Output of a DFT surrogate:

[ML-r2SCAN+rVV10] a-Si19.4Ta15.2O42.5N22.9 (remark: a learned potential made the glass): formation energy = -2.2 eV/atom
[ML-r2SCAN+rVV10] amorphous zirconium niobium bismuth oxide (Zr0.75Nb0.19Bi0.06O2.065) (remark: a learned potential made the glass): formation energy = -3.4 eV/atom
[ML-r2SCAN+rVV10] amorphous Zr87Ni7Al6 oxide (remark: a learned potential made the glass): formation energy = -3.6 eV/atom
[ML-r2SCAN+rVV10] amorphous titanium zirconium aluminum oxide (Ti0.34Zr0.35Al0.31O1.845) (remark: a learned potential made the glass): formation energy = -3.4 eV/atom
[ML-r2SCAN+rVV10] amorphous titanium niobium aluminum hafnium oxide (Ti0.4Nb0.3Al0.21Hf0.09O2.045) (remark: a learned potential made the glass): formation energy = -3.2 eV/atom
[ML-r²SCAN] amorphous Co49B36Zn15 (remark: a learned potential made the glass): formation energy = 0.0 eV/atom
[ML-r2SCAN+rVV10] amorphous boron germanium oxide (B0.71Ge0.29O1.645) (remark: a learned potential made the glass): formation energy = -2.3 eV/atom
[ML-r2SCAN+rVV10] amorphous Zr-C-Hf alloy (33 at.% C and 21 at.% Hf, balance Zr, 2.629 g/cm3) (remark: a learned potential made the glass): formation energy = -0.2 eV/atom